Output of a DFT surrogate for known or invented materials (not simulated directly):

According to ML-r2SCAN+rVV10, Sc2PuCl6 [C2/m, #12] has an effective mass of electrons of 5.9 m0.